Predictions of a model fitted to DFT for materials that may not exist (not calculations).

ML-r2SCAN+rVV10 with HSE06 band edges run on film of Tl(0001) on MoO3(100) (molybdite structure) finished: Schottky barrier height for electrons = 0.43 eV